Note: every value here is a machine-learned estimate of the named method's result; none was calculated or measured. Some random noise has been added.

Evaluating the segregation energy (negative when the best interface site is more stable than a site inside the semiconductor) for the vanadium digermanide (CrSi2 type)/silicon(111) interface with a single manganese interstitial (remark: an idealized interface) with surrogate r²SCAN gives about -2.3 eV.
The surrogate HSE complex binding energy (sum of the two neutral formation energies minus that of the neutral pair) for the defect formed when a single W vacancy captures an adsorbed ruthenium atom in 1L tungsten disulfide is 5.4 eV.
According to surrogate r²SCAN, the relaxed work of separation for a film of iridium(001) on rock salt-type sodium fluoride (001) with 9.6e14 phosphorus atoms per square centimetre at the interface (remark: not checked against measurements) equals about 0.01 J m⁻².
For the titanium interstitial adjacent to the hydrogen interstitial in B3 AlAs, surrogate HSE gives the complex binding energy (neutral defects, energy cost of separating the pair) as about 2.25 eV.
Based on surrogate r²SCAN, the segregation energy (energy change on moving the dopant from inside the semiconductor to its most stable interface site) for one zirconium atom in an interstitial position at the calcium/SiGe(001) interface (remark: an idealized interface) is estimated at about -0.9 eV.
In the surrogate r2SCAN+rVV10 description of tungsten(110)/C-terminated ζ-Fe2N-type ditungsten carbide (110) with a sheet density of 8.8e14 boron atoms per cm² between film and substrate (remark: this method has passed no lab check, and failed one on pairs that react), the relaxed work of separation (impurity left on the energetically preferred surface) is 3.99 J m⁻².
Checked the surrogate HSE binding energy of the complex (isolated defects minus complex) for neutral defects for the La(Ge)–Pt(Ge) pair in zinc-blende Si0.5Ge0.5 (atomically ordered alloy) and got 1.0 eV.
At the surrogate r²SCAN level, the separation energy per unit area (after relaxation, impurity kept on the side that minimizes the energy) for an overlayer of platinum(111) on Ti-terminated 211 MAX-type Ti2AlC(0001) with fluorine at 7.1 atoms per nm² at the buried interface (remark: not checked against measurements) is 1.31 J m⁻².
Result for a zinc interstitial defect paired with substitutional nitrogen in diamond-cubic germanium (Fd$\bar{3}$m), surrogate HSE level, binding energy (positive if they attract) (between neutral defects): 2.6 eV.
For the dopant-decorated vacancy Se2V in diamond-cubic Ge with the O_i defect attached, the interstitial trapping energy (energy before capture minus energy after, neutral charge states throughout) expected from surrogate HSE is 2.0 eV.
For the interfacial segregation energy of an interface between trichromium silicide and silicon(110) containing interstitial molybdenum (remark: an idealized interface), surrogate r²SCAN yields -2.39 eV.
The value we adopt for the surrogate r²SCAN relaxed separation work (lower of the values for leaving the impurity on the film or on the substrate) of Ti-terminated aluminium diboride-type titanium diboride (0001) coated with molybdenum(110), with fluorine at an areal density of 3.2 nm^-2 at the boundary (remark: not checked against measurements) is about 3.1 J m⁻².
Q: What is the surrogate HSE total complex binding energy (summed formation energies of the neutral constituents minus that of the neutral cluster) for a vacancy whose nearest neighbours include one In and two N in diamond cubic silicon? A: 6.75 eV.
